Surrogate-model predictions

According to ML-HSE06, one C atom in place of a host Ca atom with interstitial Cu as its nearest neighbour in fluorite CaF2 (remark: shallow levels aren't counted) has a -1/-2 charge-state transition energy above the VBM of 7.34 eV.
At the estimated HSE06 level, a complex of a magnesium atom occupying a hafnium site and a hydrogen atom at an interstitial site in HfZrO4 in Pc (an ordered alloy) (remark: shallow levels aren't counted) shows a thermodynamic -1/-3 level above the valence band of 4.45 eV.